According to ML-r2SCAN with HSE06 band edges, the Zr_Li defect in Al3Mg2Li5Si3As8 [No. 160] (remark: further charges may be stable) has a (+/0) thermodynamic transition level above the valence band edge of 1.0 eV. At the ML-r²SCAN level, LaInRu2O8 [P-3m1] shows a bulk modulus K of 95 GPa.